tetragonal CaMoO4(001) deposited on hexagonal PbI2(0001) [4H polytype]
functional: ML-r2SCAN+rVV10
potential step due to the interface dipole: 0.10 eV

cubic ScAl3(110) deposited on orthorhombic KO(110)
functional: ML-r2SCAN+rVV10
potential step due to the interface dipole: 2.94 eV

hexagonal Tb(10-10) deposited on cubic RuSi(100)
functional: ML-r2SCAN+rVV10
potential step due to the interface dipole: -1.18 eV

tetragonal AlInP2(100) [zincblende (110)] deposited on rhombohedral La2GeI2(0001)
functional: ML-r2SCAN+rVV10
potential step due to the interface dipole: 0.28 eV

trigonal CaZn2P2(10-11) deposited on tetragonal CuPN2(100)
functional: ML-r2SCAN+rVV10
potential step due to the interface dipole: -1.16 eV

hexagonal YSi2(10-11) deposited on tetragonal TmOI(001)
functional: ML-r2SCAN+rVV10
potential step due to the interface dipole: 0.47 eV

tetragonal CdZnTe2(100) [zincblende (110)] deposited on cubic YNiSb(110)
functional: ML-r2SCAN+rVV10
potential step due to the interface dipole: 0.68 eV

rhombohedral KLaTe2(10-11) deposited on cubic AlSb(110)
functional: ML-r2SCAN+rVV10
potential step due to the interface dipole: -1.07 eV